Surrogate-model predictions

{"formula": "HfZrO4", "sg": "Pc", "case": "Mn on Hf's site next to Sc on Hf's site, an ordered alloy", "xc": "ML-HSE06", "remark": "shallow levels aren't counted", "transition level above valence band (-1/-2) [eV]": 2.09}
{"formula": "alpha-quartz SiO2", "sg": "P3221, #154", "case": "(Li_{Si}–Li_{Si}) defect complex", "xc": "estimated HSE06", "remark": "shallow levels aren't counted", "transition level above valence band (-4/-5) [eV]": 5.37}
{"formula": "3C-SiC", "case": "(In_{C}–C_{Si}) defect complex", "xc": "ML-HSE06", "remark": "shallow levels aren't counted", "transition level above valence band (+2/+1) [eV]": 0.38}
{"formula": "GaAs", "case": "(K_{i}–F_{As}) defect complex", "xc": "ML-predicted HSE06", "remark": "shallow levels aren't counted", "transition level above valence band (+3/+1) [eV]": 0.31}